* Li2TlCrF8 (space group Cmmm): ML-r2SCAN+U mh 20.0 m0
* iron thiogallate (space group I-4), vacant sulfur site (Vac_S): ML-HSE06 (remark: further charges may be stable) E(−/0) - E_VBM 1.99 eV
* Sc2WN4 (space group Cmmm): ML-r2SCAN enthalpy of formation -1.32 eV atom⁻¹
* La in Ag at 450 K: ML-r2SCAN intergranular segregation free energy -0.98 eV
* film of NiAl(110) on Y2Si2O7(111): ML-r2SCAN+rVV10 (remark: this method failed a lab check) work of separation 0.91 J m-2
* a-HfO2-TiO2-La2O3 (molar ratio 82.1:12.6:5.3): ML-r2SCAN with HSE06's shift (remark: a learned potential made the glass; this method failed a lab check) estimated optical band gap Eg from the Tauc plot 4.45 eV
* Ba3Al4Zn8Ag24 (space group P-4m2): ML-r2SCAN ħω_p 4.36 eV
* SrZn3TiN4 (space group I41/a), sodium atom occupying a zinc lattice site (Na_Zn), at the allowed chemical potentials that minimize its formation energy: ML-r2SCAN with HSE06 band edges (remark: further charges may be stable) formation energy with the Fermi level at midgap 0.95 eV
* film of Ru(0001) on α-cristobalite-type SiO2(001): ML-r2SCAN+rVV10 with HSE06 band edges Schottky barrier to the conduction band 3.56 eV
* BTmO3/1L MoS2 heterojunction: ML-r2SCAN with hybrid band edges (remark: a learned potential made the glass; this method failed a lab check; 4f levels left out) conduction-band edge of BTmO3 above that of MoS2 3.24 eV
* 1L PtS2/Al(100) interface: ML-r2SCAN+rVV10 unrelaxed work of separation W_sep 0.82 J m-2
* Sr4Ta3V3Pt8 (space group Cmce): ML-r2SCAN ħω_p 2.03 eV
* Al2GeTe (space group I-42d), neutral vacant tellurium site (Vac_Te), Te-rich conditions: ML-r2SCANh defect formation enthalpy ΔHf 4.05 eV
* Mo5Ag (041) (space group Cmmm): ML-r2SCAN surface energy σ 2.60 J m-2
* Hf4Ti2SnGe2O18 (space group C2): ML-r2SCAN κL (avg., isotopically pure, 300 K, r2SCAN-BTE) 3.9 W/m-K
* NbS(AsS4) (space group Pna21), (110) surface: ML-r2SCAN ionization potential 5.70 eV
* AlAs/In0.1875Al0.1875Ga0.625As0.125Sb0.875 on GaSb(001): ML-HSE06+SOC (remark: this method failed a lab check) conduction-band edge of In0.1875Al0.1875Ga0.625As0.125Sb0.875 above that of AlAs 0.19 eV
* CrMn4Co10Ga5 (01-12) (space group R-3m): ML-r2SCAN surface energy σ 2.25 J m-2
* KCd9In4 (space group P-6m2): ML-r2SCAN enthalpy of formation -0.04 eV atom⁻¹
* IrSi(101) [Pnma] deposited on SnF3(110) [Fm-3m]: ML-r2SCAN+rVV10 with HSE06 band edges (remark: this method failed a lab check) Schottky barrier to the conduction band 1.59 eV
* AgBiTeSe (space group P63mc): ML-r2SCAN+rVV10 (remark: without LO-TO splitting) ω_max(Γ) 175 cm^-1
* K2Na3AgSe3 (space group C2/m), temperature: 300: ML-r2SCAN κL (avg., isotopically pure, 300 K, r2SCAN-BTE) 0.91 W/m-K
* Tc impurity in Au at T = 750 K: ML-r2SCAN intergranular segregation free energy -0.10 eV
* amorphous As24Ge20S44Se12: ML-r2SCAN+D3 (remark: a learned potential made the glass) formation energy per atom -0.14 eV atom⁻¹
* a-TiO2-ZnO-BaO (molar ratio 69:17:14): ML-r2SCAN+rVV10 (remark: a learned potential made the glass) formation energy per atom -3.15 eV atom⁻¹
* a-Se71Ge29: ML-r2SCAN+D3 (remark: a learned potential made the glass) estimated energy gap excluding band tails 1.75 eV
* molybdenum monocarbide (100) (space group Fm-3m): ML-RPBE ΔE_N (RPBE) 0.27 eV
* FeNiPd2 (102) (space group P4/mmm): ML-r2SCAN E_ads(F) from r2SCAN -0.83 eV
* SrY3Te4 (space group I4/mmm): ML-r2SCAN+rVV10 estimated E_gap 0.00 eV
* Ca3RaO4 (space group P1): ML-r2SCANh low-frequency dielectric constant 16.9
* BaC8 (space group Fddd), neutral vacant carbon site (Vac_C), C-rich conditions: ML-r2SCAN defect formation enthalpy ΔHf 3.43 eV
* MnCrSe2O7 (space group P21/c): ML-r2SCAN+U estimated E_gap 2.71 eV